Machine-learning estimates, not calculations

{"compound": "PtGe2(101)/CaBr2(100) stack", "method": "ML-r2SCAN+rVV10", "remark": "this method failed a lab check: work of separation", "W_sep [J m-2]": 0.24}